1. In0.5Al0.5N0.875Sb0.125/In0.125Al0.875As0.1875Sb0.8125 on InP(110): ML-HSE06+SOC (remark: this method failed a lab check) CBO (In₀.₁₂₅Al₀.₈₇₅As₀.₁₈₇₅Sb₀.₈₁₂₅ − In₀.₅Al₀.₅N₀.₈₇₅Sb₀.₁₂₅) 0.57 eV
2. interface between Ti₃Pd and hafnium oxide: ML-r2SCAN meta-GGA (remark: a learned potential made the glass) ideal work of separation with unrelaxed surfaces 3.66 J/m^2
3. monoclinic SnN₂S₂ (No. 12): ML-HSE06 hybrid DFT electronic contribution to the dielectric constant 4.41
4. monoclinic ReHg₂Sb₂Te₂Cl₈ (No. 5): ML-r2SCAN+rVV10 predicted band gap Eg 1.31 eV
5. hexagonal hafnium(101̄0)/orthorhombic yttrium chromite (100), lattice match 2: ML-r2SCAN+rVV10 with HSE06 band edges (remark: this method failed a lab check) electron Schottky barrier 1.25 eV
6. tetragonal ZnBe₃GeN₄ (No. 111): ML-r2SCAN meta-GGA r2SCAN electronic dielectric constant 5.05
7. a-Se₃₇Si₁₂W₅₁: ML-r2SCAN meta-GGA (remark: a learned potential made the glass) static k value 16.0
8. monoclinic Ag₂HgSnSe₄ (No. 10): ML-r2SCAN meta-GGA predicted band gap Eg 0.00 eV
9. Ag3Fe3Te2O12 (Ia-3d), neutral O vacancy, O-rich: ML-r2SCAN+rVV10 formation energy 2.72 eV
10. TaAs3 (I4/mmm): ML-PBEsol+SOC intrinsic resistivity at 300 K 36.8 micro-ohm cm
11. interface between cadmium(0001) and potassium chloride (110): ML-r2SCAN+rVV10 with HSE06 band edges electron Schottky barrier 2.63 eV
12. tetragonal Hf₅Co₄Zn (No. 123): ML-r2SCAN meta-GGA bare plasma frequency ωpl 3.07 eV
13. interface between largely disordered HfPb and hafnium oxide: ML-r2SCAN meta-GGA (remark: a learned potential made the glass) ideal work of separation with unrelaxed surfaces 2.13 J/m^2
14. tetragonal Ni₂Ir₃(105) surface (No. 139): an ML model of the study of adsorption in HSE06 (starting from r2SCAN's structures) oxygen adsorption energy calculated with the HSE06 hybrid functional 0.45 eV
15. cubic RbAgSn₂PtO₇ (No. 216): ML-r2SCAN meta-GGA predicted band gap Eg 1.47 eV
16. interface between crystalline W₃Ta and alumina, with 7 O/nm² at the interface: ML-r2SCAN meta-GGA (remark: a learned potential made the glass) ideal work of separation with unrelaxed surfaces 1.77 J/m^2
17. hexagonal LaZrNi₈B₂ (No. 191): ML-r2SCAN meta-GGA shear modulus of elasticity 81 GPa
18. KGaO2 (P63/mmc), (10-10) surface, from the bulk band edges: ML-HSE06 hybrid DFT ionization potential (IP) 4.95 eV
19. monoclinic Y₄PSeS₂(101) surface (No. 10): an ML model of the study of adsorption in HSE06 (starting from r2SCAN+rVV10's structures) sulfur adsorption energy calculated with the HSE06 hybrid functional -1.69 eV
20. interface of InAsSb (Sb fraction 0.1875) with Al₀.₁₂₅Ga₀.₈₇₅As₀.₆₂₅Sb₀.₃₇₅, coherently strained to (001)-oriented GaSb: ML-HSE06+SOC (remark: this method failed a lab check) CBO (Al₀.₁₂₅Ga₀.₈₇₅As₀.₆₂₅Sb₀.₃₇₅ − InAs₀.₈₁₂₅Sb₀.₁₈₇₅) 0.43 eV
21. orthorhombic KMgAlSe₃(021) surface (No. 63): ML-r2SCAN meta-GGA ionization potential (IP) 5.05 eV
22. monoclinic Re₄Ni₂Pd₆RuRh₃(101̄) surface (No. 4): ML-r2SCAN meta-GGA surface energy per unit area 2.24 J/m^2
23. monoclinic Cs₃RbSn₃GeAu₄Se₁₂ (No. 4): ML-HSE06+SOC hole effective mass mp* 1.75 m0
24. interface of AlPSb (Sb fraction 0.125) with ZnMgSe (Zn fraction 0.9375), coherently strained to (001)-oriented InP: ML-HSE06+SOC (remark: this method failed a lab check) VBO (AlP₀.₈₇₅Sb₀.₁₂₅ − Zn₀.₉₃₇₅Mg₀.₀₆₂₅Se) 0.53 eV